Machine-learning estimates, not calculations

formula	theory	remark	W_sep [J m-2]
CaZnF4 (101) on an InAs (110) substrate	estimated r²SCAN+rVV10	-	0.72
P213 PtAl(100) on P-3m1 PtTe2(0001)	estimated r²SCAN+rVV10	-	1.16
cubic ZnS (100) on a Rb3AuO (110) substrate	estimated r²SCAN+rVV10	-	0.83
Bi (0001) on a KLaTe2 (10-11) substrate	estimated r²SCAN+rVV10	this method failed a lab check: work of separation	0.29
cubic GeTe (111) on a BaMg2Sb2 (0001) substrate	estimated r²SCAN+rVV10	-	0.55
R-3m MgCN2(01-12) on P21/c TaON(100)	estimated r²SCAN+rVV10	-	0.93
Sn (100)/TaN-terminated Ta2N (11−21)	estimated r²SCAN+rVV10	this method has passed no lab check, and failed one on pairs that react	2.39
TaP (001) on a Na2O (111) substrate	estimated r²SCAN+rVV10	this method failed a lab check: work of separation	1.7
Pt(001) on LiYF4(101) (scheelite structure)	estimated r²SCAN+rVV10	this method failed a lab check: a work of adhesion's change between two substrates	0.54
Mg (0001)/NaCl (001)	estimated r²SCAN+rVV10	this method failed a lab check: a work of adhesion's change between two substrates	0.2
P63/mmc Ta3AlC2(0001) on P4/mmm CoPt(101)	estimated r²SCAN+rVV10	-	5.23
Nb (110) on a TiH2 (101) substrate	estimated r²SCAN+rVV10	-	3.51